Surrogate-model predictions

Compound & Symmetry & System & Functional & Result \\
\hline
wurtzite AlN & P63mc & O on the N site next to interstitial Ni & ML-estimated HSE06 & binding energy for O_N(-1) + Ni_i(0) → O_N–Ni_i(-1) 0.99 eV \\
sinoite (Si2N2O) & - & O_N-Sn_Si complex & ML-HSE06 & neutral binding energy 1.69 eV \\
Ge-I & - & Be in place of one Ge atom paired with a H interstitial & surrogate HSE06 & binding energy (Fermi level at the conduction band's bottom) 0.52 eV \\
β-Si3N4 & - & one Si atom in place of a host N atom with the Li_i defect as its nearest neighbour & ML-predicted HSE06 & stabilization energy of the pair in Si_N(-1) + Li_i(+1) → Si_N–Li_i(0) 1.12 eV \\